Estimates, from a fitted model

# ML-estimated Debye temperature [kelvins]; ML-estimated Vickers hardness [GPa]
Fe3Ti | 457, 6.3
Mn2Bi2PbS4O2 | 207, 1.6
Sr2GeF8 | 333, 2.4
K3Mo2 | 132, 0.59
SrAlGaCu2Sb4 | 249, 3.4
hexagonal EuAl9Ni2 (No. 191) | 428, 5.5
orthorhombic PtSb1.41Sn0.59 (No. 58) | 242, 5.6
Co5FeSi6 | 611, 12
Sr0.7Eu0.3Rh2 | 222, 3.5
Ti0.89Al0.11 | 434, 4.3
Tl2As2Ti2OF2 | 200, 3.1
Dy6H23 | 448, 5.1
germanium antimonide (GeSb) | 218, 1.0
SrHf2Rh2 | 209, 3.9
Fe4Al3 | 473, 5.9
ErV2Si2B | 527, 11